Neural-network predictions for possibly hypothetical materials

When the (010) face of CsCuHfS₃ (Cmcm) is calculated with ML-r2SCAN meta-GGA, the ionization potential is 1.43 eV.